amorphous SiO2/HfO2 with an oxide layer of 50% Nb and 50% La by ML-r2SCAN (remark: a learned potential made the glass; this method failed a lab check; the HfO2 is largely crystalline) => change in threshold voltage -0.374 V
amorphous SiO2/HfO2 with a mixed-oxide dipole layer (50% Pa, 50% V) by ML-r2SCAN (remark: a learned potential made the glass; this method failed a lab check; the HfO2 is largely crystalline) => change in threshold voltage -0.258 V
amorphous SiO2/HfO2 with a mixed-oxide dipole layer (50% Ca, 50% Th) by ML-r2SCAN (remark: a learned potential made the glass; this method failed a lab check; the HfO2 is largely crystalline) => change in threshold voltage -0.644 V
amorphous SiO2/HfO2 with a mixed-oxide dipole layer (50% Sm, 50% Te) by ML-r2SCAN (remark: a learned potential made the glass; this method failed a lab check; the HfO2 is largely crystalline) => change in threshold voltage -0.532 V
amorphous SiO2/HfO2 stack with a layer of aluminum oxide at a cation areal density of 3.6×10¹⁴ cm⁻² by ML-r2SCAN (remark: a learned potential made the glass; this method failed a lab check; the HfO2 is largely crystalline) => change in threshold voltage 0.200 V
amorphous SiO2/HfO2 with a mixed-oxide dipole layer (75% Bi, 25% Te) by ML-r2SCAN (remark: a learned potential made the glass; this method failed a lab check; the HfO2 is largely crystalline) => change in threshold voltage -0.699 V
amorphous SiO2/HfO2 with an oxide layer of 75% Yb and 25% Sm by ML-r2SCAN (remark: a learned potential made the glass; this method failed a lab check; the HfO2 is largely crystalline) => change in threshold voltage -0.323 V
stack with a mixed oxide of niobium (50%) and thulium (50%) between amorphous SiO2 and amorphous HfO2 at a coverage of 10.9×10¹⁴ cations/cm² by ML-r2SCAN (remark: a learned potential made the glass; this method failed a lab check; the HfO2 is largely crystalline) => change in threshold voltage -0.078 V
amorphous SiO2/HfO2 with a mixed-oxide dipole layer (50% B, 50% Sm) by ML-r2SCAN (remark: a learned potential made the glass; this method failed a lab check; the HfO2 is largely crystalline) => change in threshold voltage -0.336 V
amorphous SiO2/HfO2 with an oxide layer of 50% Cs and 50% Ta by ML-r2SCAN (remark: a learned potential made the glass; this method failed a lab check; the HfO2 is largely crystalline) => change in threshold voltage -1.194 V
amorphous SiO2/HfO2 with a mixed-oxide dipole layer (75% Pm, 25% Zr) by ML-r2SCAN (remark: a learned potential made the glass; this method failed a lab check; the HfO2 is largely crystalline) => change in threshold voltage -0.441 V
amorphous SiO2/HfO2 with a mixed-oxide dipole layer (50% Be, 50% Sr) by ML-r2SCAN (remark: a learned potential made the glass; this method failed a lab check; the HfO2 is largely crystalline) => change in threshold voltage -0.661 V
amorphous SiO2/HfO2 interface modified by a layer of radium oxide by ML-r2SCAN (remark: a learned potential made the glass; this method failed a lab check; the HfO2 is largely crystalline) => change in threshold voltage -1.120 V
amorphous SiO2/HfO2 with an oxide layer of 50% Al and 50% Mg by ML-r2SCAN (remark: a learned potential made the glass; this method failed a lab check; the HfO2 is largely crystalline) => change in threshold voltage -0.129 V
amorphous SiO2/HfO2 with a mixed-oxide dipole layer (75% U, 25% Ce) by ML-r2SCAN (remark: a learned potential made the glass; this method failed a lab check; the HfO2 is largely crystalline) => change in threshold voltage -0.337 V
amorphous SiO2/HfO2 with a mixed-oxide dipole layer (75% Li, 25% Ho) by ML-r2SCAN (remark: a learned potential made the glass; this method failed a lab check; the HfO2 is largely crystalline) => change in threshold voltage -0.757 V
amorphous SiO2/HfO2 with an oxide layer of 75% Ga and 25% Y by ML-r2SCAN (remark: a learned potential made the glass; this method failed a lab check; the HfO2 is largely crystalline) => change in threshold voltage -0.034 V
amorphous SiO2/HfO2 with an oxide layer of 75% Th and 25% Lu by ML-r2SCAN (remark: a learned potential made the glass; this method failed a lab check; the HfO2 is largely crystalline) => change in threshold voltage -0.329 V
amorphous SiO2/HfO2 with a mixed-oxide dipole layer (75% Ti, 25% Ca) by ML-r2SCAN (remark: a learned potential made the glass; this method failed a lab check; the HfO2 is largely crystalline) => change in threshold voltage -0.266 V
amorphous SiO2/HfO2 interface modified by a layer of actinium oxide by ML-r2SCAN (remark: a learned potential made the glass; this method failed a lab check; the HfO2 is largely crystalline) => change in threshold voltage -0.599 V
amorphous SiO2/HfO2 with an oxide layer of 75% Ho and 25% Ge by ML-r2SCAN (remark: a learned potential made the glass; this method failed a lab check; the HfO2 is largely crystalline) => change in threshold voltage -0.285 V
amorphous SiO2/HfO2 with a mixed-oxide dipole layer (50% Ge, 50% Sr) by ML-r2SCAN (remark: a learned potential made the glass; this method failed a lab check; the HfO2 is largely crystalline) => change in threshold voltage -0.633 V
amorphous SiO2/HfO2 with a mixed-oxide dipole layer (50% Nb, 50% Zr) by ML-r2SCAN (remark: a learned potential made the glass; this method failed a lab check; the HfO2 is largely crystalline) => change in threshold voltage -0.114 V
amorphous SiO2/HfO2 with an oxide layer of B by ML-r2SCAN (remark: a learned potential made the glass; this method failed a lab check; the HfO2 is largely crystalline) => change in threshold voltage -0.140 V
amorphous SiO2/HfO2 with a mixed-oxide dipole layer (75% Tb, 25% Ca) by ML-r2SCAN (remark: a learned potential made the glass; this method failed a lab check; the HfO2 is largely crystalline) => change in threshold voltage -0.559 V
amorphous SiO2/HfO2 with an oxide layer of 50% Lu and 50% Al by ML-r2SCAN (remark: a learned potential made the glass; this method failed a lab check; the HfO2 is largely crystalline) => change in threshold voltage -0.090 V
amorphous SiO2/HfO2 stack with a layer of tin oxide at a cation areal density of 3.6×10¹⁴ cm⁻² by ML-r2SCAN (remark: a learned potential made the glass; this method failed a lab check; the HfO2 is largely crystalline) => change in threshold voltage -0.016 V
amorphous SiO2/HfO2 with a mixed-oxide dipole layer (75% Y, 25% Ga) by ML-r2SCAN (remark: a learned potential made the glass; this method failed a lab check; the HfO2 is largely crystalline) => change in threshold voltage -0.295 V
amorphous SiO2/HfO2 with an oxide layer of 50% Ra and 50% Lu by ML-r2SCAN (remark: a learned potential made the glass; this method failed a lab check; the HfO2 is largely crystalline) => change in threshold voltage -0.687 V
amorphous SiO2/HfO2 interface modified by a layer of tin oxide by ML-r2SCAN (remark: a learned potential made the glass; this method failed a lab check; the HfO2 is largely crystalline) => change in threshold voltage -0.016 V
amorphous SiO2/HfO2 with a mixed-oxide dipole layer (75% V, 25% Te) by ML-r2SCAN (remark: a learned potential made the glass; this method failed a lab check; the HfO2 is largely crystalline) => change in threshold voltage -0.474 V
amorphous SiO2/HfO2 with an oxide layer of 75% Sn and 25% Ac by ML-r2SCAN (remark: a learned potential made the glass; this method failed a lab check; the HfO2 is largely crystalline) => change in threshold voltage -0.219 V